ML-r2SCAN+rVV10 with HSE06 band edges gives 1L-GeSe on a RhTe2 electrode (remark: this method failed a lab check) a Schottky barrier height for electrons of 1.54 eV.
ML-r2SCAN+rVV10 with HSE06 band edges gives 1L-GaTe on a Mg(0001) electrode (remark: this method failed a lab check) a Schottky barrier height for electrons of 0.44 eV.